Estimates, from a fitted model

ML-estimated energy gap [eV]:
Mg0.25Zn0.75SiAs2: 1.81
Na3GdCO5: 5.21
Cu1.001Al0.4825Ga3.9035Se8.613: 1.84
barium metatantalate [P42/mnm, tetragonal]: 3.81
K0.04Ag0.96BaB5O9 [P21/c, monoclinic]: 3.40
CaGa6S10: 3.31
Ba0.85Sr0.15CeO3: 3.95
La3NOSe2 [C2/m, monoclinic]: 2.29